These calculated values have been blurred a little, so none is exact

Compound & Symmetry & System & Functional & Remark & Result \\
\hline
cubic Y2O3 & Ia-3 & 1NN complex of F occupying one O site with the Zr_Y substitutional defect & approximate HSE06 & - & energy lowering upon pairing, F_O(0) + Zr_Y(+1) → F_O–Zr_Y(+1) -0.26 eV \\
monoclinic ZrO2 & - & N occupying one O site immediately neighbouring Ga occupying one Zr site & approximate HSE06 & Ga_Zr–N_O(+6) may not be converged; the host may rearrange around Ga_Zr(+1) & binding energy (positive if they attract) (Ga_Zr(+1) + N_O(+5) → Ga_Zr–N_O(+6)) 2 eV \\
monoclinic HfO2 & P21/c & Sr on Hf's site next to interstitial H & approximate HSE06 & - & binding energy (attraction positive) for Sr_Hf(-2) + H_i(+1) → Sr_Hf–H_i(-1) 0.86 eV \\
BN & P63/mmc & C_N with a neighbouring V_N in the 0 charge state, hexagonal & approximate r2SCAN & - & migration barrier (in all three dimensions) 6.15 eV \\
diamond-cubic Ge & - & substitutional C on the Ge site with an interstitial H atom as its nearest neighbour & approximate HSE06 & - & complex binding energy with E_F at the valence band's top 0.61 eV \\
HfZrO4 & Pc & Ti on Hf's site next to Y on Zr's site, an ordered alloy & approximate HSE06 & - & transition level above valence band (-1/-2) 4.03 eV \\
β-Si3N4 & - & one C atom in place of a host N atom with the B-on-Si substitution as its nearest neighbour & approximate HSE06 & - & pair binding energy (B_Si(-1) + C_N(+1) → B_Si–C_N(0)) 0.97 eV \\
zinc-blende ZnTe & - & N on Te's site next to N on Te's site & approximate HSE06 & a lower state of N_Te–N_Te(-1) may be missing & neutral-state association energy -0.64 eV \\
InGaZnO4 & P2/m & nearest-neighbor pair of an O_i interstitial and Al on the Ga site, an ordered alloy & approximate HSE06 & - & thermodynamic +1/0 level above the valence band 0.68 eV \\
wurtzite ZnO & - & Li on Zn's site next to a vacancy of O & approximate HSE06 & Li_Zn probably holds its hole too weakly here & binding energy of the complex formed via Li_Zn(-1) + v_O(0) → Li_Zn–v_O(-1) 0.18 eV \\
zinc-blende ZnS & - & Na on Zn's site next to a vacancy of Zn & approximate HSE06 & Na_Zn–v_Zn can rearrange into a lower defect & binding energy (positive if they attract) (Na_Zn(-1) + v_Zn(0) → Na_Zn–v_Zn(-1)) 0.69 eV \\
zinc-blende AlAs & - & nearest-neighbor pair of an Al vacancy and Be on the Al site & approximate HSE06 & Be_Al–v_Al can rearrange into a lower defect; v_Al can rearrange into a lower defect & binding energy (positive if they attract) (Be_Al(-1) + v_Al(-2) → Be_Al–v_Al(-3)) -0.03 eV \\
4H-SiC & P63mc & Mg_Si-O_C pair & approximate HSE06 & - & charge-neutral pair binding energy 5.94 eV \\
diamond (C) & - & P in place of one C atom beside an As atom occupying a C site & approximate HSE06 & As_C–P_C(0) has rearranged away from the named sites; the host may rearrange around As_C–P_C(0); As_C–P_C(-1) has rearranged away from the named sites; the host may rearrange around As_C–P_C(-1) & distance of the 0/-1 level below the conduction band 1.49 eV \\
alpha-Al2O3 & R-3c & 1NN complex of Cl at a site normally held by O with substitutional Mg on the Al site & approximate HSE06 & - & transition level above valence band (+2/0) 0.66 eV \\
CaF2 & Fm-3m & interstitial Sb with charge +3, fluorite-type & approximate r2SCAN & 4 of the search's elastic bands or relaxations gave no result, which could hide a lower path; r2SCAN's barrier changed by -0.60 eV from the smaller supercell to the larger, so it may not be converged in the cell's size & migration enthalpy (in all three dimensions) 2.04 eV \\